Compound	Space group	Theory	B [GPa]
orthorhombic La<sub>2</sub>Ag<sub>2</sub>In	Cmmm	ML-r²SCAN	54